Estimates for ideal, clean interfaces

Crystal, Method, Remark, Result
Hf3Ge2 (110)/cubic CdS (110), ML-estimated r2SCAN+rVV10, this method failed a lab check: work of separation, interface separation energy 2.2 J/m²
baddeleyite-structured ZrO2 (001) with a CuAu (101) overlayer, ML-estimated r2SCAN+rVV10, this method failed a lab check: a work of adhesion's change between two substrates, work of interfacial separation per unit area 1.05 J/m²
Li (110)/Mo2N (101), ML-estimated r2SCAN+rVV10, -, interface separation energy 2.56 J/m²
Cr (100)/Cs (110), ML-estimated r2SCAN+rVV10, -, interface separation energy 0.58 J/m²
YCo5 (0001)/Ta5Ge3 (110), ML-estimated r2SCAN+rVV10, -, interface separation energy 4.58 J/m²
N-terminated tungsten carbide-structured TaN (0001) with a Zr (0001) overlayer, ML-estimated r2SCAN+rVV10, "this method has passed no lab check, and failed one on pairs that react", work of interfacial separation per unit area 6.9 J/m²
Pd13Te3 (100)/YPtSb (100), ML-estimated r2SCAN+rVV10, this method failed a lab check: work of separation, interface separation energy 2.47 J/m²
Cu (111)/Li (111), ML-estimated r2SCAN+rVV10, -, interface separation energy 1.97 J/m²